Surrogate-model predictions

- ZrB12(110) deposited on NdZn(110): ML-estimated r²SCAN+rVV10 work of separation 3.4 J/m²
- YSb(100) deposited on RuO2(110): ML-estimated r²SCAN+rVV10 work of separation 2.34 J/m²
- Yb(111) deposited on AgCl(100): ML-estimated r²SCAN+rVV10 (remark: this method failed a lab check: work of separation) work of separation 1.64 J/m²
- R-3m Bi4Se3(0001) on Cmcm ZrGe2(021): ML-estimated r²SCAN+rVV10 work of separation 0.67 J/m²
- ZnTe(100) deposited on TiCoSb(110): ML-estimated r²SCAN+rVV10 work of separation 1.12 J/m²
- CuBr(110) deposited on MgSe(100): ML-estimated r²SCAN+rVV10 work of separation 0.43 J/m²
- I41/amd YSi2(001) on P21/c SrNb2O6(011): ML-estimated r²SCAN+rVV10 (remark: this method failed a lab check: work of separation) work of separation 0.8 J/m²
- VB2(10-11) deposited on Ni3Sn4(100): ML-estimated r²SCAN+rVV10 work of separation 3.08 J/m²